Estimates for ideal, clean interfaces

Calculations on Pnma SrNbO3(010) on Fm-3m NaCl(110) with ML-predicted r²SCAN+rVV10 (remark: this method failed a lab check: work of separation) yield a work of separation of 0.81 J m-2. With ML-predicted r²SCAN+rVV10, we obtain for a cubic LaZn(111)/cubic HoTl(100) junction a work of separation of 2.32 J m-2. With ML-predicted r²SCAN+rVV10, we obtain for an orthorhombic PtGe(011)/rhombohedral Sb2Te3(0001) junction (remark: this method failed a lab check: work of separation) a work of separation of 0.45 J m-2. With ML-predicted r²SCAN+rVV10, we obtain for a cubic Nb3Ge(111)/hexagonal Sm(0001) junction a work of separation of 2.99 J m-2. Calculations on an orthorhombic YGe3(010)/tetragonal BaCu2O2(001) junction with ML-predicted r²SCAN+rVV10 (remark: this method failed a lab check: work of separation) yield a work of separation of 2.45 J m-2. With ML-predicted r²SCAN+rVV10, we obtain for an orthorhombic FeP2(010)/α-BaCu2Se2(001) junction a work of separation of 1.44 J m-2. Calculations on a face-centered cubic Al(111)/cubic SrTl(110) junction with ML-predicted r²SCAN+rVV10 yield a work of separation of 1.39 J m-2. With ML-predicted r²SCAN+rVV10, we obtain for a cubic InP(110)/orthorhombic GeSe(100) junction a work of separation of 0.36 J m-2. With ML-predicted r²SCAN+rVV10, we obtain for Na(110)/VB(111) (remark: this method has passed no lab check, and failed one on pairs that react) a work of separation of 1.34 J m-2. With ML-predicted r²SCAN+rVV10, we obtain for a hexagonal InN(11-20)/cubic ZnGa2O4(100) junction a work of separation of 2.66 J m-2. Calculations on a cubic LaS(100)/CrB-type TaB(111) junction with ML-predicted r²SCAN+rVV10 yield a work of separation of 1.81 J m-2. Calculations on an orthorhombic VB(010)/zinc-blende BN(110) junction with ML-predicted r²SCAN+rVV10 (remark: this method failed a lab check: work of separation) yield a work of separation of 2.54 J m-2. With ML-predicted r²SCAN+rVV10, we obtain for Pm-3m Ba3SnO(110) on I-42d CuInS2(110) (remark: this method failed a lab check: work of separation) a work of separation of 1.36 J m-2. With ML-predicted r²SCAN+rVV10, we obtain for a hexagonal Hf(10-11)/cubic MgSe(100) junction (remark: this method failed a lab check: work of separation) a work of separation of 1.62 J m-2. Calculations on an orthorhombic SiS2(010)/hexagonal Sr3GaN3(0001) junction with ML-predicted r²SCAN+rVV10 yield a work of separation of 0.35 J m-2. With ML-predicted r²SCAN+rVV10, we obtain for a monoclinic Cu2SiSe3(010)/tetragonal SnO2(110) junction a work of separation of 1.03 J m-2.